Calculated results with some random noise added

compound; space group; system; theory; result
monoclinic HfO2; -; Nb incorporated on the Hf sublattice next to C incorporated on the O sublattice; approximate HSE06; complex binding energy (isolated defects minus complex) for C_O⁺³ + Nb_Hf⁺¹ -> (C_O-Nb_Hf)⁺⁴ -0.56 eV
corundum Al2O3; R-3c; vacancy-mediated Ga diffusion on the Al sublattice, triply negative; approximate r²SCAN; migration barrier in all three dimensions 2.52 eV